Calculated results with some random noise added

{"compound": "4H-SiC", "space_group": "P63mc, no. 186", "system": "phosphorus–beryllium complex (PSi–BeSi)", "method": "approximate DFT-HSE06", "remark": "at or just beyond a band edge in HSE06", "(1+/0) donor level above the valence band [eV]": -0.17}
{"compound": "ordered Hf0.5Zr0.5O2", "space_group": "Pc, no. 7", "system": "strontium–carbon complex (SrHf–CO), an ordered alloy", "method": "approximate DFT-HSE06", "(3−/4−) transition level above the valence band [eV]": 4.3}
{"compound": "bromellite (BeO)", "system": "vacancy–fluorine complex (VO–FO)", "method": "approximate DFT-HSE06", "(3+/1+) transition level above the valence band [eV]": 3.63}
{"compound": "zinc-blende GaAs", "space_group": "F-43m", "system": "Si on Ga's site next to a vacancy of As", "method": "approximate DFT-HSE06", "remark": "Si_Ga–v_As(-1) can rearrange into a lower defect; Si_Ga–v_As can rearrange into a lower defect", "(0/1−) acceptor level above the valence band [eV]": 1.36}
{"compound": "fluorite CaF2", "system": "fluorine–sodium complex (F(i)–Na(Ca))", "method": "approximate DFT-HSE06", "(0/1−) acceptor level above the valence band [eV]": 1.92}
{"compound": "Si-I", "system": "platinum–carbon complex (PtSi–CSi)", "method": "approximate DFT-HSE06", "(0/1−) acceptor level above the valence band [eV]": 1.06}
{"compound": "bixbyite In2O3", "space_group": "Ia-3, no. 206", "system": "tin–magnesium complex (SnIn–MgIn)", "method": "approximate DFT-HSE06", "(1+/0) donor level above the valence band [eV]": 0.43}
{"compound": "alpha-Al2O3", "space_group": "R-3c", "system": "La on Al's site next to Y on Al's site", "method": "approximate DFT-HSE06", "remark": "some electrons of La_Al–Y_Al(-2) may be the host's own", "(1−/2−) double acceptor level above the valence band [eV]": 8.35}
{"compound": "monoclinic HfO2", "space_group": "P21/c", "system": "Sn on Hf's site next to Y on Hf's site", "method": "approximate DFT-HSE06", "(0/1−) acceptor level above the valence band [eV]": 0.6}
{"compound": "beta-Ga2O3", "system": "sulfur–nitrogen complex (SO–NO)", "method": "approximate DFT-HSE06", "(3+/1+) transition level above the valence band [eV]": 0.81}
{"compound": "c-BN", "system": "vacancy–oxygen complex (VB–ON)", "method": "approximate DFT-HSE06", "(1−/2−) double acceptor level above the valence band [eV]": 2.68}
{"compound": "wurtzite AlN", "space_group": "P63mc, no. 186", "system": "zinc–carbon complex (ZnAl–CN)", "method": "approximate DFT-HSE06", "remark": "C_N–Zn_Al(+4) can rearrange into a lower defect; C_N–Zn_Al(+4) may not be converged; C_N–Zn_Al(+3) has rearranged away from the named sites", "(4+/3+) transition level above the valence band [eV]": 1.14}
{"compound": "InGaZnO4", "space_group": "P2/m", "system": "interstitial H next to interstitial O, an ordered alloy", "method": "approximate DFT-HSE06", "(1+/1−) transition level above the valence band [eV]": 2.06}
{"compound": "diamond (C)", "system": "carbon–phosphorus complex (C(i)–P(C))", "method": "approximate DFT-HSE06", "remark": "P_C–C_i(+1) is lower with its parts further apart; the host may rearrange around P_C–C_i(-1)", "(1+/1−) transition level above the valence band [eV]": 1.68}
{"compound": "alpha-quartz SiO2", "system": "tin–carbon complex (SnSi–CSi)", "method": "approximate DFT-HSE06", "remark": "the host may rearrange around C_Si–Sn_Si(-1)", "(0/1−) acceptor level above the valence band [eV]": 5.4}
{"compound": "sinoite (Si2N2O)", "system": "hydrogen–aluminum complex (H(i)–Al(Si))", "method": "approximate DFT-HSE06", "(1+/0) donor level above the valence band [eV]": 0.62}
{"compound": "hexagonal La2O3", "space_group": "P-3m1", "system": "Zr on La's site next to a vacancy of La", "method": "approximate DFT-HSE06", "(2−/3−) triple acceptor level above the valence band [eV]": 5.24}
{"compound": "hexagonal GaN", "system": "carbon–aluminum complex (CGa–AlGa)", "method": "approximate DFT-HSE06", "remark": "at or just beyond a band edge in HSE06", "(1+/0) donor level above the valence band [eV]": 3.32}
{"compound": "cubic Y2O3", "system": "oxygen–fluorine complex (O(i)–F(O))", "method": "approximate DFT-HSE06", "remark": "the host may rearrange around F_O–O_i(+1); F_O–O_i(-1) has rearranged away from the named sites", "(1+/1−) transition level above the valence band [eV]": 1.24}
{"compound": "α-quartz GeO2", "space_group": "P3121", "system": "Hf on Ge's site", "method": "approximate DFT-HSE06", "(1+/0) donor level above the valence band [eV]": 0.16}
{"compound": "ZrSiO4", "space_group": "I41/amd", "system": "F on O's site next to La on Zr's site", "method": "approximate DFT-HSE06", "remark": "F_O–La_Zr(-2) has rearranged away from the named sites; the host may rearrange around F_O–La_Zr(-2)", "(0/2−) transition level above the valence band [eV]": 5.64}
{"compound": "zinc-blende SiGe", "space_group": "F-43m", "system": "Sb on Si's site next to a vacancy of Si, an ordered alloy", "method": "approximate DFT-HSE06", "remark": "Sb_Si–v_Si(+1) can rearrange into a lower defect; Sb_Si–v_Si(0) can rearrange into a lower defect; Sb_Si–v_Si can rearrange into a lower defect", "(1+/0) donor level above the valence band [eV]": 0.46}
{"compound": "baddeleyite (ZrO2)", "system": "niobium–nitrogen complex (NbZr–NO)", "method": "approximate DFT-HSE06", "remark": "N_O–Nb_Zr(+6) may not be converged; N_O–Nb_Zr(+5) may not be converged", "(6+/5+) transition level above the valence band [eV]": 0.57}
{"compound": "B1 MgO", "system": "vacancy–boron complex (VO–BMg)", "method": "approximate DFT-HSE06", "remark": "B_Mg–v_O can rearrange into a lower defect", "(2+/1+) double donor level above the valence band [eV]": 3.57}
{"compound": "beta-Si3N4", "system": "hydrogen–oxygen complex (H(i)–O(N))", "method": "approximate DFT-HSE06", "remark": "the host may rearrange around O_N–H_i(0)", "(0/2−) transition level above the valence band [eV]": 5.28}
{"compound": "zinc-blende GaP", "space_group": "F-43m", "system": "O on P's site next to a vacancy of P", "method": "approximate DFT-HSE06", "remark": "O_P–v_P(-1) can rearrange into a lower defect; the host may rearrange around O_P–v_P(-1); O_P–v_P(-2) can rearrange into a lower defect; O_P–v_P can rearrange into a lower defect", "(1−/2−) double acceptor level above the valence band [eV]": 1.95}
{"compound": "cubic BAs", "space_group": "F-43m, no. 216", "system": "hydrogen–beryllium complex (H(i)–Be(B))", "method": "approximate DFT-HSE06", "(0/2−) transition level above the valence band [eV]": 1.34}
{"compound": "rhombohedral LaAlO3", "space_group": "R-3c", "system": "Mg on Al's site next to a vacancy of O", "method": "approximate DFT-HSE06", "(0/1−) acceptor level above the valence band [eV]": 3.89}
{"compound": "2H-MoS2", "system": "molybdenum vacancy (VMo)", "method": "approximate DFT-HSE06", "(1−/2−) double acceptor level above the valence band [eV]": 0.87}
{"compound": "cubic Sc2O3", "space_group": "Ia-3", "system": "vacancy of O next to interstitial H", "method": "approximate DFT-HSE06", "remark": "the atom fills the vacancy", "(3+/1+) transition level above the valence band [eV]": 2.7}
{"compound": "diamond-cubic Ge", "system": "hydrogen–silicon complex (H(i)–Si(Ge))", "method": "approximate DFT-HSE06", "(1+/1−) transition level above the valence band [eV]": -0.49}
{"compound": "zinc-blende CdTe", "system": "phosphorus incorporated on the tellurium sublattice (PTe)", "method": "approximate DFT-HSE06", "remark": "the host may rearrange around P_Te(+1)", "(1+/1−) transition level above the valence band [eV]": 0.32}